Surrogate-model predictions

| compound | theory | remark | interface separation energy [J m-2] |
|---|---|---|---|
| cubic ZnRh2O4 (100)/tetragonal AcOBr (001) interface | ML-estimated r2SCAN+rVV10 | - | 1.29 |
| hexagonal Ru (0001)/orthorhombic LiC (011) interface | ML-estimated r2SCAN+rVV10 | this method failed a lab check: work of separation | 2.21 |
| Fm-3m NbN(100) on Fd-3m ZnRh2O4(100) | ML-estimated r2SCAN+rVV10 | this method failed a lab check: work of separation | 3.13 |
| P63/mcm Sc5Si3(10-10) on R-3 CaSnO3(01-12) | ML-estimated r2SCAN+rVV10 | this method failed a lab check: work of separation | 3.04 |
| cubic Tl2PtCl6 (111)/tetragonal LaOF (101) interface | ML-estimated r2SCAN+rVV10 | - | 0.54 |
| cubic Nb3Au (110)/cubic La2Zr2O7 (110) interface | ML-estimated r2SCAN+rVV10 | this method failed a lab check: work of separation | 1.59 |
| cubic Pd (111)/trigonal CaMg2Bi2 (0001) interface | ML-estimated r2SCAN+rVV10 | this method failed a lab check: work of separation | 2.22 |
| Pm-3m LuPd(110) on P63/mmc Mg(10-10) | ML-estimated r2SCAN+rVV10 | - | 1.73 |
| Fm-3m CaS(100) on P4/nmm ThOSe(001) | ML-estimated r2SCAN+rVV10 | - | 0.78 |
| cubic Al (100)/tetragonal MoSi2 (101) interface | ML-estimated r2SCAN+rVV10 | - | 2.51 |
| Pm-3m HoRh(110) on Fm-3m Ag(111) | ML-estimated r2SCAN+rVV10 | - | 2.2 |
| hexagonal CuScO2 (10-10)/hexagonal InGaO3 (0001) interface | ML-estimated r2SCAN+rVV10 | - | 1.79 |
| hexagonal WC (11-20)/cubic YSb (100) interface | ML-estimated r2SCAN+rVV10 | - | 2.12 |
| rhombohedral ZnPdF6 (01-12)/rhombohedral Sr3V2O8 (0001) interface | ML-estimated r2SCAN+rVV10 | - | 0.68 |
| orthorhombic CaNb2O4 (100)/orthorhombic Sr3Sn2O7 (100) interface | ML-estimated r2SCAN+rVV10 | - | 0.91 |
| cubic AuZn (110)/tetragonal ZnF2 (110) interface | ML-estimated r2SCAN+rVV10 | this method failed a lab check: work of separation | 0.62 |
| hexagonal TaGe2 (10-10)/tetragonal Li2CN2 (101) interface | ML-estimated r2SCAN+rVV10 | this method failed a lab check: work of separation | 1.08 |
| Im-3m K(100) on Fd-3m Fe3O4(100) | ML-estimated r2SCAN+rVV10 | - | 1.12 |
| Fm-3m Cu(111) on P-3m1 MgBe2N2(0001) | ML-estimated r2SCAN+rVV10 | this method failed a lab check: work of separation | 1.12 |
| rhombohedral RbSmS2 (0001)/tetragonal PbBrF (001) interface | ML-estimated r2SCAN+rVV10 | - | 0.2 |
| cubic Mo (110)/rhombohedral RbTbS2 (10-14) interface | ML-estimated r2SCAN+rVV10 | this method failed a lab check: work of separation | 1.56 |
| P-31c Ti3O(10-10) on P2/c InNbO4(010) | ML-estimated r2SCAN+rVV10 | this method failed a lab check: work of separation | 3.29 |
| cubic ZrC (100)/rhombohedral CdCl2 (0001) interface | ML-estimated r2SCAN+rVV10 | this method failed a lab check: work of separation | 0.45 |
| hexagonal WN (0001)/tetragonal CoSn2 (100) interface | ML-estimated r2SCAN+rVV10 | - | 2.8 |
| tetragonal MoSi2 (001)/tetragonal In (110) interface | ML-estimated r2SCAN+rVV10 | - | 1.63 |
| orthorhombic La3TaO7 (110)/rhombohedral CuRhO2 (10-14) interface | ML-estimated r2SCAN+rVV10 | - | 1.73 |
| cubic Nb3Te (100)/tetragonal CaGeN2 (110) interface | ML-estimated r2SCAN+rVV10 | this method failed a lab check: work of separation | 3.09 |
| cubic TaN (100)/tetragonal LuPO4 (110) interface | ML-estimated r2SCAN+rVV10 | this method failed a lab check: work of separation | 1.01 |
| tetragonal V3B2 (201)/monoclinic Ta2Se3 (10-1) interface | ML-estimated r2SCAN+rVV10 | - | 1.68 |
| rhombohedral Sr2NI (0001)/orthorhombic Ag2BaSnSe4 (010) interface | ML-estimated r2SCAN+rVV10 | - | 0.71 |
| trigonal IrGe4 (0001)/hexagonal YCo5 (10-10) interface | ML-estimated r2SCAN+rVV10 | - | 3.56 |
| tetragonal Mo2B (211)/tetragonal BiOI (001) interface | ML-estimated r2SCAN+rVV10 | this method failed a lab check: work of separation | 0.75 |